Q: What does an ML model of the study of adsorption in HSE06+D4 (starting from r2SCAN's structures) give for the (001) surface of Hf5NbC6 (space group C2/m)?
A: The HSE06-D4 E_ad of O is -0.92 eV.

Task: estimate the ML-r2SCAN+rVV10 result for monolayer MoSi2N4 on Ga(010).
Answer: work per unit area to rigidly separate the interface 0.25 J/m²

Q: What does ML-r2SCAN give for Sn4Ca7H28 (space group P-1)?
A: The ion-clamped dielectric constant (r²SCAN) is 4.22.

Task: estimate the ML-r2SCAN result for LaK3Ge2O7 (space group P63/mmc).
Answer: CBM effective mass 0.52 m_e